Approximate values from a learned model for possibly hypothetical materials.

Within ML-r2SCAN, LaZr₂GeSi [P2/m] is found to have an enthalpy of formation of -0.81 eV per atom.
Within ML-r2SCAN+U and HSE06, RbCo(SO₄)₂ [P3̄] is found to have a static k value of 6.7.